Source of all values: a machine-learned model estimating the named method's output, not calculations or measurements. Some random noise has been added.

For an interstitial C atom next to a single Ru atom replacing In in bixbyite In2O3, the neutral binding energy (referenced to the two isolated neutral defects, positive if pairing is favoured) expected from surrogate HSE06 is 1.2 eV.
Note that the surrogate HSE06 neutral-pair binding energy (positive when the pair is more stable than its separate neutral parts) for a defect pair in SiGe with a single S interstitial next to a single Cr interstitial is 1.0 eV.
The relaxed work of separation that surrogate r2SCAN+rVV10 assigns to a film of CuAu(101) on cuprite-type Cu2O(111) with H at a dose of 4.3e14 cm^-2 at the interface (remark: this method failed a lab check: a work of adhesion's change between two substrates) is 1.5 J/m².
The surrogate r2SCAN+rVV10 impurity-modified work of separation for the interface between Pb(001) and RhSi(110) (FeSi structure) containing H at a coverage of 0.94 ML (remark: this method has passed no lab check, and failed one on pairs that react) is 0.91 J/m2.
The pair binding energy for an interstitial Pd atom next to one Ag atom in an interstitial position in zinc-blende InP (remark: all defects neutral), according to surrogate HSE06, is about 0.8 eV.
For a system consisting of Se on a host lattice site at the interface between YB2 and Si(001) (remark: an idealized interface), the surrogate r2SCAN dopant segregation energy (best interface site relative to the semiconductor interior, negative if the interface is preferred) is -2.7 eV.
Next is a single Fe interstitial as a nearest neighbour of the O monovacancy in Si2N2O (Cmc21), where surrogate HSE06 puts the binding energy (drop in energy from two distant neutral defects to one neutral pair) at 3.18 eV.
For the first-neighbour pair formed by the Pt_Si substitutional defect and the Li-on-Ge substitution in SiGe, ordered as zinc blende (the real alloy is random), the surrogate HSE06 pair stabilization energy (energy saved by combining two neutral defects into a neutral complex) is 2.3 eV.
Within surrogate r2SCAN, the best-site segregation energy (interface minus semiconductor interior) for Re on Si(111) with the H interstitial at the interface (remark: an idealized interface) comes to -1.2 eV.
If surrogate r2SCAN is used for a film of Nb(110) on NbB(111) (CrB structure) with Cr at 12.1 atoms per nm² at the interface (remark: not checked against measurements), the resulting relaxed film-substrate work of separation is 4.4 J/m².
Entry for anti-CdI2-type Ta2C(01-11) covered first with a sheet density of 4.8e14 F atoms per cm² and then with Hf(0001) (remark: not checked against measurements): surrogate r2SCAN work of separation (relaxed, with the impurity staying on whichever surface gives the lower energy) = 1.9 J/m².
The surrogate HSE06 functional places the pair stabilization energy (energy saved by combining two neutral defects into a neutral complex) for a pair of adjacent defects in SiGe (F-43m) comprising an extra Ag atom between lattice sites and interstitial Mn at about 0.80 eV.
The surrogate HSE06 number for the defect binding energy (pair and separate parts all uncharged, positive means bound) of a defect pair in monolayer MoSe2 with the O-on-Se substitution next to the B adatom is 0.3 eV.
Evaluating the binding energy (drop in energy from two distant neutral defects to one neutral pair) for a complex of the Ag adatom and Ru occupying one W site at nearest-neighbour separation in monolayer WSe2 with surrogate HSE06 gives 1.4 eV.
The surrogate HSE06 data give the defect binding energy (pair and separate parts all uncharged, positive means bound) for the O_i defect paired with an extra H atom between lattice sites at nearest-neighbour distance in BeO (P63mc) as 3.9 eV.
We consider H substituting for N directly beside a single Zr interstitial in BN (F-43m), for which the surrogate HSE06 pair binding energy (neutral charge states, negative if unbound) is 5.6 eV.
